## amorphous (TiO2)0.601(SiO2)0.306(B2O3)0.093
ML-r2SCAN+rVV10 results
remark: a learned potential made the glass
energy of formation: -3.05 eV/atom